| crystal | space group | case | method | remark | defect formation energy E^f for a mid-gap Fermi level [eV] |
|---|---|---|---|---|---|
| orthorhombic BaAgAuTe2 | Cmme | barium monovacancy (VBa), in the growth that favours it most | ML-r2SCAN with HSE06 band edges | further charges may be stable | -0.1 |
| periclase (MgO) | - | chlorine atom occupying an oxygen lattice site (ClO), in the growth that favours it most | ML-r2SCAN with HSE06 band edges | further charges may be stable | 1.8 |
| Li8N2Se | I41md | interstitial H, in the growth that favours it most | ML-r2SCAN with HSE06 band edges | further charges may be stable | 0.5 |
| InSbSeS2 | P3m1 | In on Sb's site, in the growth that favours it most | ML-r2SCAN+rVV10 with HSE06 band edges | further charges may be stable | 0.2 |
| monoclinic GaAl2P3 | Cc | interstitial hydrogen (H_i), in the growth that favours it most | ML-r2SCAN with HSE06 band edges | further charges may be stable | 2.0 |
| Mg2CdSe3 | Cc | V on Mg's site, in the growth that favours it most | ML-r2SCAN+rVV10 with HSE06 band edges | further charges may be stable | 0.9 |
| monoclinic CoInTiSe3 | P21/m | indium-on-cobalt antisite defect (InCo), in the growth that favours it most | ML-r2SCAN with HSE06 band edges | further charges may be stable | 1.0 |
| orthorhombic RhSF | Cmce | interstitial hydrogen (H_i), in the growth that favours it most | ML-r2SCAN with HSE06 band edges | further charges may be stable | 1.3 |
| rhombohedral Li8PbO6 | R-3 | chromium atom occupying a lithium lattice site (CrLi), in the growth that favours it most | ML-r2SCAN with HSE06 band edges | further charges may be stable | 3.2 |
| cubic TiPtGe | F-43m | nitrogen atom occupying a germanium lattice site (NGe), in the growth that favours it most | ML-r2SCAN with HSE06 band edges | further charges may be stable | 5.6 |
| orthorhombic Pb4TeSe3 | Cmmm | selenium monovacancy (VSe), in the growth that favours it most | ML-r2SCAN+rVV10 with HSE06 band edges | further charges may be stable | 1.0 |
| rhombohedral LiSmSe2 | R-3m | carbon atom occupying a selenium lattice site (CSe), in the growth that favours it most | ML-r2SCAN+rVV10 with HSE06 band edges | further charges may be stable | 3.5 |